crystal & symmetry & method & result \\
\hline
cubic La$_2$Se$_3$O$_{12}$ & Ia-3d & ML-PBE0 & electronic permittivity 2.47 \\
trigonal Si$_{16}$N$_{17}$ & P31m & ML-DFT (r2SCAN) & electronic permittivity by r2SCAN 4.94 \\